Machine-learning estimates, not calculations

ML-estimated r²SCAN predicts that diffusion of carbon-site manganese via carbon vacancies in silicon carbide (SiC) (F-43m) (3C, charge state +1) has a migration barrier of 5.92 eV.